Estimated by a model fitted to DFT

When Pm-3m ZrRu(110) on P63/mmc Os(0001) is calculated with surrogate r2SCAN+rVV10, the interface separation energy is 4.9 J/m².

When TaS2(0001) on fcc Co(100) is calculated with surrogate r2SCAN+rVV10, the interface separation energy is 2 J/m².

When SiO2(001) (I-42d) on GeS(001) is calculated with surrogate r2SCAN+rVV10, the interface separation energy is 1.1 J/m².

When hexagonal NbN(10-11) on Zr5Te4(110) is calculated with surrogate r2SCAN+rVV10, the interface separation energy is 2.4 J/m².

We ran surrogate r2SCAN+rVV10 on P-6m2 ZrTe(10-11) on C2/m AlNbO4(110) (remark: this method failed a lab check: work of separation) and found that its interface separation energy is 1.6 J/m².

When BaNbO3(100) on RuAs2(010) is calculated with surrogate r2SCAN+rVV10 (remark: this method failed a lab check: work of separation), the interface separation energy is 1.3 J/m².

When R-3c AlF3(10-14) on Pbcm TlF(001) is calculated with surrogate r2SCAN+rVV10, the interface separation energy is 0.4 J/m².

When NbSe2(0001) on PdGe(011) is calculated with surrogate r2SCAN+rVV10, the interface separation energy is 1 J/m².